Output of a DFT surrogate for real and hypothetical materials

| Formula | Theory | Remark | Work of separation [J/m²] |
|---|---|---|---|
| film of AgMg (110) on Ti-terminated TiB₂ (0001) (aluminium diboride structure) | ML-r2SCAN+rVV10 | this method failed a lab check | 3.14 |